Machine-learning estimates, not calculations

Calculations on orthorhombic Rb$_{2}$Se$_{3}$(010)/cubic Cu$_{3}$NbS$_{4}$(110) with ML-estimated r²SCAN+rVV10 yield an ideal work of separation (W$_{sep}$) of 0.68 J/m2. With ML-estimated r²SCAN+rVV10, we obtain for tetragonal TiAl$_{3}$(112)/cubic ScB$_{12}$(100) an ideal work of separation (W$_{sep}$) of 3.79 J/m2. With ML-estimated r²SCAN+rVV10, we obtain for cubic Cu(100)/tetragonal W$_{5}$Si$_{3}$(110) an ideal work of separation (W$_{sep}$) of 3.82 J/m2. With ML-estimated r²SCAN+rVV10, we obtain for P42/mnm SnO2(100) on P42/mnm MgSb2O6(001) an ideal work of separation (W$_{sep}$) of 1.34 J/m2. Calculations on Pnma Ni2Si(001) on R-3m LiCoO2(0001) with ML-estimated r²SCAN+rVV10 (remark: this method failed a lab check: work of separation) yield an ideal work of separation (W$_{sep}$) of 1.53 J/m2. With ML-estimated r²SCAN+rVV10, we obtain for hexagonal YSi$_{2}$(10$\bar{1}$0)/cubic UO$_{3}$(110) (remark: this method failed a lab check: work of separation) an ideal work of separation (W$_{sep}$) of 1.21 J/m2. With ML-estimated r²SCAN+rVV10, we obtain for C2/m Hf2Te(001) on Pm-3m SrHg(110) an ideal work of separation (W$_{sep}$) of 1.09 J/m2. Calculations on cubic Nb(100)/tetragonal TmOI(001) with ML-estimated r²SCAN+rVV10 (remark: this method failed a lab check: work of separation) yield an ideal work of separation (W$_{sep}$) of 0.86 J/m2. With ML-estimated r²SCAN+rVV10, we obtain for Fm-3m CsF(110) on R-3 Ba2BiSbO6(11-20) an ideal work of separation (W$_{sep}$) of 0.66 J/m2. With ML-estimated r²SCAN+rVV10, we obtain for rhombohedral Sb$_{2}$Te$_{2}$Se(0001)/orthorhombic ZnCl$_{2}$(100) an ideal work of separation (W$_{sep}$) of 0.31 J/m2. Calculations on Fm-3m ScSb(100) on C2/m Pt3Si(11-1) with ML-estimated r²SCAN+rVV10 yield an ideal work of separation (W$_{sep}$) of 2.17 J/m2. With ML-estimated r²SCAN+rVV10, we obtain for cubic Rb$_{2}$Te(111)/hexagonal AlN(0001)A an ideal work of separation (W$_{sep}$) of 0.81 J/m2. Calculations on tetragonal Mo$_{2}$N(101)/tetragonal HfSiS(001) with ML-estimated r²SCAN+rVV10 yield an ideal work of separation (W$_{sep}$) of 1.99 J/m2. Calculations on cubic Th(100)/cubic C(100) with ML-estimated r²SCAN+rVV10 (remark: this method failed a lab check: work of separation) yield an ideal work of separation (W$_{sep}$) of 4.6 J/m2. With ML-estimated r²SCAN+rVV10, we obtain for cubic FeCo(110)/orthorhombic PdS$_{2}$(001) (remark: this method failed a lab check: work of separation) an ideal work of separation (W$_{sep}$) of 1.81 J/m2. Calculations on cubic LaSb(100)/cubic LaTe(100) with ML-estimated r²SCAN+rVV10 yield an ideal work of separation (W$_{sep}$) of 1.4 J/m2. With ML-estimated r²SCAN+rVV10, we obtain for cubic CoSi$_{2}$(110)/hexagonal Sr(0001) an ideal work of separation (W$_{sep}$) of 2.37 J/m2. Calculations on orthorhombic MoGe$_{2}$(001)/rhombohedral PtCoO$_{2}$(0001) with ML-estimated r²SCAN+rVV10 yield an ideal work of separation (W$_{sep}$) of 5.1 J/m2. Calculations on tetragonal In(001)/tetragonal InGaSb$_{2}$(001) [zincblende (100)] with ML-estimated r²SCAN+rVV10 (remark: this method failed a lab check: work of separation) yield an ideal work of separation (W$_{sep}$) of 0.79 J/m2. With ML-estimated r²SCAN+rVV10, we obtain for tetragonal CuAlTe$_{2}$(110)/cubic PbS(110) an ideal work of separation (W$_{sep}$) of 0.92 J/m2. With ML-estimated r²SCAN+rVV10, we obtain for the interface between Al(001) and GeO$_{2}$(0001) (quartz structure) (remark: this method failed a lab check: a work of adhesion's change between two substrates) a separation work of 0.27 J/m2. With ML-estimated r²SCAN+rVV10, we obtain for cubic VIr$_{3}$(111)/cubic ScRh$_{3}$(100) an ideal work of separation (W$_{sep}$) of 4.94 J/m2. Calculations on cubic Xe(100)/cubic TiPtGe(110) with ML-estimated r²SCAN+rVV10 yield an ideal work of separation (W$_{sep}$) of 0.29 J/m2. With ML-estimated r²SCAN+rVV10, we obtain for cubic AuZn(110)/cubic ZnSe(110) (remark: this method failed a lab check: work of separation) an ideal work of separation (W$_{sep}$) of 0.93 J/m2. With ML-estimated r²SCAN+rVV10, we obtain for cubic VH$_{2}$(111)/hexagonal Ru$_{7}$B$_{3}$(0001) an ideal work of separation (W$_{sep}$) of 3.75 J/m2. Calculations on cubic LuRh$_{2}$(111)/tetragonal Ta$_{2}$Si(112) with ML-estimated r²SCAN+rVV10 yield an ideal work of separation (W$_{sep}$) of 5.62 J/m2. Calculations on hexagonal Nb$_{2}$AlC(0001)/cubic PdCu$_{3}$(100) with ML-estimated r²SCAN+rVV10 yield an ideal work of separation (W$_{sep}$) of 4.75 J/m2. With ML-estimated r²SCAN+rVV10, we obtain for the interface between AgMg(110) and Ta$_{2}$O$_{5}$(100) (B-type pentoxide structure) (remark: this method failed a lab check: a work of adhesion's change between two substrates) a separation work of 1.13 J/m2. Calculations on Pnma TiB(001) on P4/mmm FePt(001) with ML-estimated r²SCAN+rVV10 yield an ideal work of separation (W$_{sep}$) of 5.12 J/m2. Calculations on orthorhombic NaMgF$_{3}$(101)/orthorhombic CdP$_{2}$(100) with ML-estimated r²SCAN+rVV10 yield an ideal work of separation (W$_{sep}$) of 0.5 J/m2. With ML-estimated r²SCAN+rVV10, we obtain for the interface between RuAl(110) and TiSi-terminated Ti$_{5}$Si$_{3}$(0001) (Mn5Si3 structure) (remark: this method has passed no lab check, and failed one on pairs that react) a separation work of 4.21 J/m2. With ML-estimated r²SCAN+rVV10, we obtain for rhombohedral SmSI(0001)/rhombohedral Al$_{4}$C$_{3}$(0001) an ideal work of separation (W$_{sep}$) of 0.26 J/m2.